Q: What does ML-r²SCAN+rVV10 with HSE06 band edges give for trigonal NiTe2(0001)/monoclinic YVO4(010) (remark: this method failed a lab check)?
A: The electron Schottky barrier is 0.54 eV.

Q: What does ML-r²SCAN+rVV10 with HSE06 band edges give for AuCu3-type TmIn3(100)/monoclinic SrAl4O7(100) (remark: this method failed a lab check; 4f levels left out)?
A: The electron Schottky barrier is 0.73 eV.

Q: What does ML-r²SCAN+rVV10 with HSE06 band edges give for tetragonal MoSi2(001)/tetragonal MnF2(100) (remark: this method failed a lab check)?
A: The electron Schottky barrier is 2.33 eV.

Task: estimate the ML-r²SCAN+rVV10 with HSE06 band edges result for Pmmn Ag3Sn(001) on P63/mmc CuScO2(10-10) (remark: this method failed a lab check).
Answer: electron Schottky barrier 1.80 eV

Task: estimate the ML-r²SCAN+rVV10 with HSE06 band edges result for P63/mmc Ho(10-10) on Fm-3m RbCl(110) (remark: this method failed a lab check; 4f levels left out).
Answer: electron Schottky barrier 0.72 eV

Q: What does ML-r²SCAN+rVV10 with HSE06 band edges give for P63/mmc Er(0001) on P-3m1 La2O3(0001) (remark: this method failed a lab check; 4f levels left out)?
A: The electron Schottky barrier is 0.90 eV.

Task: estimate the ML-r²SCAN+rVV10 with HSE06 band edges result for bcc Nb(100)/orthorhombic Sr2Si(100) (remark: this method failed a lab check).
Answer: electron Schottky barrier 0.03 eV

Task: estimate the ML-r²SCAN+rVV10 with HSE06 band edges result for cubic La(100)/rhombohedral Sb2Te2Se(0001) (remark: this method failed a lab check).
Answer: electron Schottky barrier -0.16 eV

Q: What does ML-r²SCAN+rVV10 with HSE06 band edges give for Cmcm YSi(111) on Pnma Ca2Si(011) (remark: this method failed a lab check)?
A: The electron Schottky barrier is 0.45 eV.

Task: estimate the ML-r²SCAN+rVV10 with HSE06 band edges result for tetragonal YSi2(001)/tetragonal PbTiO3(100) (remark: this method failed a lab check).
Answer: electron Schottky barrier 0.41 eV

Task: estimate the ML-r²SCAN+rVV10 with HSE06 band edges result for MAX-phase Ti2AlN(0001)/cubic BaSnO3(100) (remark: this method failed a lab check).
Answer: electron Schottky barrier -0.81 eV

Task: estimate the ML-r²SCAN+rVV10 with HSE06 band edges result for P63/mmc Mo2GaC(0001) on R-3 BaSnF6(01-12) (remark: this method failed a lab check).
Answer: electron Schottky barrier 1.10 eV

Task: estimate the ML-r²SCAN+rVV10 with HSE06 band edges result for orthorhombic Pd2B(101)/tetragonal Cu2HgSiTe4(001) (remark: this method failed a lab check).
Answer: electron Schottky barrier 0.29 eV

Task: estimate the ML-r²SCAN+rVV10 with HSE06 band edges result for monoclinic Nb2Se(001)/tetragonal AlInP2(001) [zincblende (100)] (remark: this method failed a lab check).
Answer: electron Schottky barrier 1.23 eV

Q: What does ML-r²SCAN+rVV10 with HSE06 band edges give for cubic HfRu(110)/cubic TbNiSb(110) (remark: this method failed a lab check; 4f levels left out)?
A: The electron Schottky barrier is 0.11 eV.

Q: What does ML-r²SCAN+rVV10 with HSE06 band edges give for orthorhombic BaPd(010)/trigonal BaMg2As2(0001) (remark: this method failed a lab check)?
A: The electron Schottky barrier is 0.36 eV.

Q: What does ML-r²SCAN+rVV10 with HSE06 band edges give for bcc Li(110)/cubic InSb(110) (remark: this method failed a lab check)?
A: The electron Schottky barrier is -0.36 eV.

Q: What does ML-r²SCAN+rVV10 with HSE06 band edges give for I41md NbAs(001) on R-3m LaCuO2(01-12) (remark: this method failed a lab check)?
A: The electron Schottky barrier is 1.13 eV.

Task: estimate the ML-r²SCAN+rVV10 with HSE06 band edges result for L12 ScRh3(100)/tetragonal InGaSb2(001) [zincblende (100)] (remark: this method failed a lab check).
Answer: electron Schottky barrier 0.09 eV

Q: What does ML-r²SCAN+rVV10 with HSE06 band edges give for CsCl-type SmRh(111)/tetragonal TeO2(110) (remark: this method failed a lab check; 4f levels left out)?
A: The electron Schottky barrier is 1.44 eV.

Q: What does ML-r²SCAN+rVV10 with HSE06 band edges give for hexagonal YCu5(10-10)/monoclinic ScAl3N4(010) [wurtzite (11-20)] (remark: this method failed a lab check)?
A: The electron Schottky barrier is 2.15 eV.

Task: estimate the ML-r²SCAN+rVV10 with HSE06 band edges result for cubic TiIr3(110)/cubic PbSe(111) (remark: this method failed a lab check).
Answer: electron Schottky barrier -0.32 eV

Q: What does ML-r²SCAN+rVV10 with HSE06 band edges give for cubic LaPd3(110)/cubic CdF2(111) (remark: this method failed a lab check)?
A: The electron Schottky barrier is 0.18 eV.

Q: What does ML-r²SCAN+rVV10 with HSE06 band edges give for C49 ZrSi2(010)/rock-salt LiI(100) (remark: this method failed a lab check)?
A: The electron Schottky barrier is 1.73 eV.